| Compound | Symmetry | Case | Functional | Remark | Result |
|---|---|---|---|---|---|
| BaSi<sub>2</sub>O<sub>5</sub>(100)/Li<sub>3</sub>As(0001) interface | - | - | ML-r²SCAN+rVV10 | this method failed a lab check | work of separation per unit area 0.92 J m⁻² |
| film of Pt<sub>3</sub>Zn on H-terminated diamond(110) | - | - | ML-r2SCAN | - | interfacial energy 0.58 J m⁻² |
| Al<sub>2</sub>Sc<sub>5</sub>Sb<sub>2</sub> | Cmce | - | ML-r²SCAN+rVV10 | - | plasma frequency ω<sub>p</sub> 1.43 eV |
| melt-quenched amorphous Te<sub>0.7</sub>Sc<sub>0.17</sub>Ti<sub>0.13</sub>O<sub>x</sub> | - | - | ML-HSE06 | a learned potential made the glass | estimated bandgap energy with band tails included 3.53 eV |
| film of Mg<sub>2</sub>Au on GaAs(100) | - | - | ML-r2SCAN | - | interfacial energy 0.54 J m⁻² |
| amorphous Y42Ta33Zr25 oxide | - | - | ML-r²SCAN with HSE06's shift | a learned potential made the glass; this method failed a lab check | estimated optical band gap E<sub>g</sub> from the Tauc plot 4.99 eV |
| GaAs0.9375P0.0625/Al0.0625Ga0.9375As on GaAs(110) | - | - | ML-HSE06 + spin-orbit coupling | this method failed a lab check | CBO (Al<sub>0.0625</sub>Ga<sub>0.9375</sub>As − GaAs<sub>0.9375</sub>P<sub>0.0625</sub>) 0.02 eV |
| AgGaS2 | I-42d | S on Ga's site | ML-r²SCAN with HSE06 band edges | further charges may be stable | (+/0) level relative to the valence band maximum 0.52 eV |